Estimates for ideal, clean interfaces

R-3m RbTmO2(0001)/R-3m CuInO2(11-20) interface by ML-r2SCAN+rVV10 -> interface separation energy 0.5 J m⁻²
Cmcm YSi(111)/Fm-3m GeTe(100) interface by ML-r2SCAN+rVV10 (remark: this method failed a lab check: work of separation) -> interface separation energy 1.4 J m⁻²
I4/mcm W5Si3(100)/I4/m Nb4N5(001) interface by ML-r2SCAN+rVV10 -> interface separation energy 2.3 J m⁻²
P4/mmm NbRu(110)/P4_2/mnm TiO2(110) interface by ML-r2SCAN+rVV10 (remark: this method failed a lab check: work of separation) -> interface separation energy 2.7 J m⁻²
I4/mmm Ca4Sb2O(001) on Fm-3m CaTe(100) by ML-r2SCAN+rVV10 -> interface separation energy 0.9 J m⁻²
P21/m ZrTe3(001) on I-42d CuInSe2(110) by ML-r2SCAN+rVV10 (remark: this method failed a lab check: work of separation) -> interface separation energy 0.4 J m⁻²
film of V(110) on Si-ended La2SiO5(010) (X1 oxyorthosilicate type) by ML-r2SCAN+rVV10 (remark: this method failed a lab check: a work of adhesion's change between two substrates) -> work of interfacial separation per unit area 1.6 J m⁻²
P6/mmm YCu5(11-21) on P4/mbm Mo3B2(110) by ML-r2SCAN+rVV10 -> interface separation energy 4 J m⁻²
Fm-3m Na2O(111)/R3m MoS2(0001) interface by ML-r2SCAN+rVV10 -> interface separation energy 0.4 J m⁻²
C2/c CaGa4O7(20-1)/Pnma BiF3(100) interface by ML-r2SCAN+rVV10 -> interface separation energy 1.5 J m⁻²
P6_3/mmc Ti(0001)/P4_2/mnm MnF2(101) interface by ML-r2SCAN+rVV10 (remark: this method failed a lab check: work of separation) -> interface separation energy 3.3 J m⁻²
P6_3/mmc CrSb(0001)/Fm-3m SrF2(111) interface by ML-r2SCAN+rVV10 (remark: this method failed a lab check: work of separation) -> interface separation energy 1.1 J m⁻²
P-3m1 CaZn2P2(0001)/Pnnm RuP2(010) interface by ML-r2SCAN+rVV10 -> interface separation energy 1 J m⁻²
Pnma Ru4Si3(001) on P-43m Cu3TaS4(100) by ML-r2SCAN+rVV10 (remark: this method failed a lab check: work of separation) -> interface separation energy 1.3 J m⁻²
Pa-3 SrN2O6(110)/F-43m AlP(110) interface by ML-r2SCAN+rVV10 -> interface separation energy 0.6 J m⁻²
Pmc2_1 AlGaN2(010) [wurtzite (10-10)]/P3_121 BeF2(10-10) interface by ML-r2SCAN+rVV10 -> interface separation energy 1.6 J m⁻²
R-3c Ga2O3(01-12) on I41/amd ScPO4(110) by ML-r2SCAN+rVV10 -> interface separation energy 1 J m⁻²
Cmcm ScGe(010)/Pmmn RuB2(001) interface by ML-r2SCAN+rVV10 -> interface separation energy 3.3 J m⁻²
Cmcm ZrSi2(010)/I4/mmm Ba2ZnN2(001) interface by ML-r2SCAN+rVV10 (remark: this method failed a lab check: work of separation) -> interface separation energy 1.4 J m⁻²
Fm-3m Mg2Si(110)/Cmc2_1 Ag2GeS3(110) interface by ML-r2SCAN+rVV10 -> interface separation energy 1.3 J m⁻²
Fm-3m Pt(100)/C2/c PrNbO4(22-1) interface by ML-r2SCAN+rVV10 (remark: this method failed a lab check: work of separation) -> interface separation energy 1.5 J m⁻²
P42/mmc PtS(101) on Pnma Sr3GeO(010) by ML-r2SCAN+rVV10 -> interface separation energy 1.9 J m⁻²
Fd-3m PrPt2(111) on Fm-3m Th(111) by ML-r2SCAN+rVV10 -> interface separation energy 3 J m⁻²
P6_3/mcm Ti5Si3(0001)/Fm-3m Rb2SnCl6(111) interface by ML-r2SCAN+rVV10 (remark: this method failed a lab check: work of separation) -> interface separation energy 1.9 J m⁻²